Output of a DFT surrogate for known or invented materials:

ML-r2SCAN+rVV10 gives BeMgTe2 [No. 115] a phonon free energy F_ph(1000 K) of -373 meV per atom.
ML-r2SCAN+U gives Ni2SiO5 [No. 12] a phonon free energy F_ph(1000 K) of -156 meV per atom.
ML-r²SCAN predicts that CdF2 [No. 205] has a phonon free energy F_ph(1000 K) of -329 meV per atom.
ML-r2SCAN+U gives GdLaTeO6 [No. 163] a phonon free energy F_ph(1000 K) of -240 meV per atom.
ML-r²SCAN gives LaSc6Mn2Si5 [No. 156] a phonon free energy F_ph(1000 K) of -335 meV per atom.
ML-r²SCAN gives Ti5Bi [Cmmm] a phonon free energy F_ph(1000 K) of -386 meV per atom.
ML-r2SCAN+rVV10 gives SrCa4SiTe5S2 [P21] a phonon free energy F_ph(1000 K) of -447 meV per atom.
ML-r²SCAN predicts that Li4Ba3Ge2N6 [No. 12] has a phonon free energy F_ph(1000 K) of -252 meV per atom.
ML-r2SCAN+rVV10 gives NbF5 [No. 2] a phonon free energy F_ph(1000 K) of -294 meV per atom.
ML-r²SCAN gives Ca6Al2Si3Rh4O21 [No. 10] a phonon free energy F_ph(1000 K) of -179 meV per atom.
ML-r2SCAN+rVV10 gives Cs2BaPdS4 [P2/m] a phonon free energy F_ph(1000 K) of -464 meV per atom.
ML-r2SCAN+U gives Ba2CoO4 [No. 62] a phonon free energy F_ph(1000 K) of -321 meV per atom.